Estimated by a model fitted to DFT

We ran ML-estimated r2SCAN+rVV10 on a cubic ThSe(100)/hexagonal Ru(0001) stack and found that its work of separation is 2.8 J/m².
When a trigonal PbSb2O6(11-20)/hexagonal BaNiO3(10-10) stack is calculated with ML-estimated r2SCAN+rVV10, the work of separation is 0.66 J/m².
We ran ML-estimated r2SCAN+rVV10 on a cubic Co2FeAl(110)/cubic Fe(100) stack and found that its work of separation is 4.44 J/m².
When a trigonal Sc2C(01-11)/orthorhombic CuSe2(001) stack is calculated with ML-estimated r2SCAN+rVV10, the work of separation is 3.09 J/m².
We ran ML-estimated r2SCAN+rVV10 on a cubic DyH2(111)/cubic VIr3(111) stack and found that its work of separation is 3.16 J/m².
When a cubic CoAl(100)/tetragonal Pb2ZrTiO6(110) [perovskite (100)] stack is calculated with ML-estimated r2SCAN+rVV10 (remark: this method failed a lab check: work of separation), the work of separation is 3.81 J/m².
We ran ML-estimated r2SCAN+rVV10 on a tetragonal TaO2(100)/hexagonal Si3N4(0001) stack (remark: this method failed a lab check: work of separation) and found that its work of separation is 2.43 J/m².
When a tetragonal Ba2SnO4(001)/cubic BaSe(100) stack is calculated with ML-estimated r2SCAN+rVV10, the work of separation is 0.41 J/m².
When a cubic FeCo(110)/trigonal SnS2(0001) stack is calculated with ML-estimated r2SCAN+rVV10 (remark: this method failed a lab check: work of separation), the work of separation is 2.33 J/m².
When Pm-3m FeCo(110) on C2/m CuAl(10-1) is calculated with ML-estimated r2SCAN+rVV10, the work of separation is 3.35 J/m².
We ran ML-estimated r2SCAN+rVV10 on I-4 Ni3P(110) on Fm-3m Ir(100) and found that its work of separation is 3.96 J/m².
We ran ML-estimated r2SCAN+rVV10 on a cubic Ge(110)/cubic GaP(100) stack and found that its work of separation is 1.58 J/m².
When an orthorhombic Cu2GeTe3(010)/tetragonal MgH2(100) stack is calculated with ML-estimated r2SCAN+rVV10 (remark: this method failed a lab check: work of separation), the work of separation is 0.62 J/m².
We ran ML-estimated r2SCAN+rVV10 on P-3m1 NiTe2(0001) on Immm Ti3B4(001) and found that its work of separation is 2.31 J/m².
When an orthorhombic Nb2C(201)/cubic NdZn(110) stack is calculated with ML-estimated r2SCAN+rVV10, the work of separation is 3.02 J/m².
When a cubic LaH2(110)/monoclinic Ga2Se3(010) stack is calculated with ML-estimated r2SCAN+rVV10 (remark: this method failed a lab check: work of separation), the work of separation is 1.83 J/m².
When a W(110) (Pm-3n)/tetragonal TiAl(110) stack is calculated with ML-estimated r2SCAN+rVV10, the work of separation is 4.3 J/m².
When a cubic Th(111)/tetragonal HfGeO4(112) stack is calculated with ML-estimated r2SCAN+rVV10 (remark: this method failed a lab check: work of separation), the work of separation is 3.05 J/m².
We ran ML-estimated r2SCAN+rVV10 on P4/mmm FePd(001) on Fm-3m Al(111) and found that its work of separation is 3.66 J/m².
When a tetragonal NbAs(101)/trigonal HfSe2(0001) stack is calculated with ML-estimated r2SCAN+rVV10 (remark: this method failed a lab check: work of separation), the work of separation is 0.51 J/m².
When a tetragonal Sn(100)/rhombohedral AlF3(10-11) stack is calculated with ML-estimated r2SCAN+rVV10 (remark: this method failed a lab check: work of separation), the work of separation is 0.25 J/m².
We ran ML-estimated r2SCAN+rVV10 on the interface between Ce(111) and MoC(10−10) (remark: this method has passed no lab check, and failed one on pairs that react) and found that its work of separation is 4.36 J/m².
We ran ML-estimated r2SCAN+rVV10 on a cubic Si(110)/cubic SrMnO3(110) stack and found that its work of separation is 2.54 J/m².
When a tetragonal Rb2HgO2(001)/tetragonal ZnF2(110) stack is calculated with ML-estimated r2SCAN+rVV10, the work of separation is 0.33 J/m².
We ran ML-estimated r2SCAN+rVV10 on a cubic HfRu(111)/tetragonal BaTe3(101) stack (remark: this method failed a lab check: work of separation) and found that its work of separation is 2.65 J/m².
We ran ML-estimated r2SCAN+rVV10 on a rhombohedral PdCoO2(0001)/orthorhombic V6Si5(110) stack and found that its work of separation is 5.14 J/m².
We ran ML-estimated r2SCAN+rVV10 on Pm-3m RuAl(110) on Pnma LaLuO3(100) (remark: this method failed a lab check: work of separation) and found that its work of separation is 1.74 J/m².
We ran ML-estimated r2SCAN+rVV10 on a hexagonal Ti(0001)/tetragonal InBi(001) stack and found that its work of separation is 2.13 J/m².
When a cubic TiRe(110)/tetragonal MnO2(110) stack is calculated with ML-estimated r2SCAN+rVV10 (remark: this method failed a lab check: work of separation), the work of separation is 3.85 J/m².
When a tetragonal CuAl2(110)/cubic PbSe(111) stack is calculated with ML-estimated r2SCAN+rVV10 (remark: this method failed a lab check: work of separation), the work of separation is 0.81 J/m².
We ran ML-estimated r2SCAN+rVV10 on an orthorhombic Zr3AlN(001)/rhombohedral PtTe(0001) stack and found that its work of separation is 1.89 J/m².
When Rh(111) on SiC(110) (zinc blende structure) is calculated with ML-estimated r2SCAN+rVV10 (remark: this method failed its lab check), the work of separation is 4.02 J/m².